Surrogate-model predictions

compound	theory	remark	W<sub>sep</sub> [J/m²]
PdGe(011) on top of Pt(100)	ML-r²SCAN+rVV10	-	3.59
Al(100) on top of ZnGeAs<sub>2</sub>(100)	ML-r²SCAN+rVV10	this method failed a lab check: work of separation	1.29
Ca(100) on top of hexagonal Si<sub>3</sub>N<sub>4</sub>(10-10)	ML-r²SCAN+rVV10	this method failed a lab check: work of separation	2.79
Pd(111)/rock salt-structured ZrN(110) interface	ML-r²SCAN+rVV10	this method has passed no lab check, and failed one on pairs that react	3.82
Fm-3m NaCl(110) on Pnma Ca3AsN(100)	ML-r²SCAN+rVV10	-	0.56
K(110) on Re-ended ReB2(0001) (rhenium diboride structure)	ML-r²SCAN+rVV10	this method has passed no lab check, and failed one on pairs that react	1.1
Pt<sub>2</sub>Ge<sub>3</sub>(201) on top of Ta<sub>2</sub>Te<sub>3</sub>(20-1)	ML-r²SCAN+rVV10	-	0.71
ScSb(100) on top of SnO<sub>2</sub>(110)	ML-r²SCAN+rVV10	this method failed a lab check: work of separation	1.13
HoMg(100) on top of Hf<sub>3</sub>Ge(100)	ML-r²SCAN+rVV10	-	2.89
TlBr(100) on top of SrMg<sub>2</sub>Sb<sub>2</sub>(0001)	ML-r²SCAN+rVV10	-	0.41
Hf(0001) on top of CoPt(001)	ML-r²SCAN+rVV10	-	5.79
R-3m Ba3Nb2O8(0001) on R-3m Ca2Pt3O8(0001)	ML-r²SCAN+rVV10	-	1.93
Ba(110)/wolframite-structured MgWO<sub>4</sub>(−111) interface	ML-r²SCAN+rVV10	this method failed a lab check: a work of adhesion's change between two substrates	1.33
Ir<sub>2</sub>Si(001) on top of CuAlS<sub>2</sub>(101)	ML-r²SCAN+rVV10	this method failed a lab check: work of separation	1.64
Pt<sub>2</sub>Te<sub>3</sub>(0001) on top of CuInSe<sub>2</sub>(110)	ML-r²SCAN+rVV10	this method failed a lab check: work of separation	0.29
Ca(111)/B-terminated CuAl2-structured Mo<sub>2</sub>B(001) interface	ML-r²SCAN+rVV10	this method has passed no lab check, and failed one on pairs that react	2.41
ScPt<sub>3</sub>(110) on top of Rh(100)	ML-r²SCAN+rVV10	-	4.66
YbIn(110) on top of TaNi<sub>2</sub>(110)	ML-r²SCAN+rVV10	-	2.84
B<sub>6</sub>O(01-12) on top of ZnAs(100)	ML-r²SCAN+rVV10	-	2.36
P63/mmc Ti3Al(10-10) on Pm-3m NiAl(111)	ML-r²SCAN+rVV10	-	4.13
ThTe(110) on top of Cu<sub>3</sub>Sn(100)	ML-r²SCAN+rVV10	-	1.69
P63/mmc Re(10-11) on Fm-3m RbF(100)	ML-r²SCAN+rVV10	this method failed a lab check: work of separation	0.53
LaYO<sub>3</sub>(100) on top of SiSe<sub>2</sub>(110)	ML-r²SCAN+rVV10	-	0.32
Cs(100) on top of NdSb(100)	ML-r²SCAN+rVV10	-	0.4